The numbers that follow are not calculations or measurements: all are machine-learned estimates of what the specified method would give. Some random noise has been added.

With the surrogate HSE06 functional, the pair binding energy (neutral charge states, negative if unbound) for the Cu-on-Ge substitution immediately neighbouring one Re atom in place of a host Ge atom in germanium works out to 0.12 eV.
The surrogate HSE06 value of the binding energy (energy released when two neutral defects form a neutral pair) for Zn substituting for Ge and Pt occupying one Si site side by side in SiGe, ordered as zinc blende (the real alloy is random) is 0.8 eV.
For the vacancy-dopant cluster BiZnV in Si (Fd-3m), the total binding energy (energy released on assembling the neutral cluster from isolated neutral defects) expected from surrogate HSE06 is 4.2 eV.
Next is a pair of adjacent defects in Si (Fd-3m) comprising a substitutional Cd atom and an extra Ru atom between lattice sites, where surrogate HSE06 puts the neutral-pair binding energy (positive when the pair is more stable than its separate neutral parts) at 1.9 eV.
For a system consisting of the C interstitial added to a complex of one vacancy and three S on adjoining lattice sites in Ge (remark: all defects neutral), the surrogate HSE06 stepwise interstitial binding energy is about 1.56 eV.
